These calculated values have been blurred a little, so none is exact.

Approximate r2SCAN predicts the E(Ge site, 1st atomic layer of Si0.25Ge0.75) − E(main interface site) for Tl substituting for Ge or Si at the interface of Ge grown on Si0.25Ge0.75(001) (1.59×10¹⁴ per cm²) (remark: the alloy is an ordered stand-in) to be about 0.03 eV.
Here the interface segregation energy with respect to a bulk-like site in Al0.5Ga0.5As for the Fe-on-Al or Fe-on-Ga substitutional defect at the interface of Al0.5Ga0.5As on (001) GaAs (1.56×10¹⁴ per cm²) is given by approximate r2SCAN as about -0.04 eV.
Approximate HSE06 | C_i-As_Si in diamond cubic Si | binding energy for Fermi energy at mid-gap (positive = bound) | about 0.16 eV
When monolayer PbBi2Te4 stacked on monolayer ZrSeS (remark: this method failed a lab check: barrier for holes) is treated with approximate r²SCAN+rVV10 with HSE06 band edges, the E_v(ZrSeS) - E_v(PbBi2Te4) is -0.31 eV.
The E_c(GaAs) - E_c(In0.1875Al0.8125As0.9375P0.0625) obtained with approximate HSE06+SOC for an In0.1875Al0.8125As0.9375P0.0625/GaAs heterostructure, pseudomorphic on GaAs(001) is about -0.13 eV.
